## LuV2O6 in P-1, (011) surface
ML-r²SCAN+U results
isotropic part of the surface stress tensor (positive for tension): 0.95 N/m

## SnZn2O3 in P4/nmm
ML-r²SCAN results
estimated min. direct gap: 1.92 eV

## SnCdAg2Se4 in P-1, V_Se center, at the allowed chemical potentials that minimize its formation energy
ML-r²SCAN+rVV10 with HSE06 band edges results
remark: further charges may be stable
formation energy in the -1 charge state with the Fermi level at the valence band maximum: 2.35 eV

## TlCoTiTe3 in Cmcm
ML-r²SCAN+rVV10 results
transport spin polarization P_t: 8 %

## VFe3Ni4As8Pb10 in Pnma
ML-r²SCAN results
heat of formation with spin-orbit effects included: -0.06 eV atom⁻¹

## Ni3Ge2MoAs6O27 in C2
ML-r²SCAN+U results
piezoelectric voltage constant g_33 maximized over crystal orientation: 55 mV m/N

## FeNaBH6 in P312
ML-r²SCAN shifted to the HSE06 gap results
estimated absorption threshold measured from the band-gap energy: 0.239 eV

## FeGd3O7 in Pnma
ML-r²SCAN+U results
m*_DOS (electrons): 3.8 m_0

## Mg2Gd2O7 in P-3m1
ML-HSE06 results
estimated min. direct gap: 4.65 eV

## Zn2Cu4VHf in R-3
ML-r²SCAN results
Curie–Weiss temperature: -233 K

## W6Pd5Zn2V in P21/m
ML-r²SCAN results
width of the hyperbolic frequency range: 0.000 eV

## SnMg2Ag2 in P4/mbm
ML-r²SCAN results
DOS at the Fermi level: 0.296 per eV per atom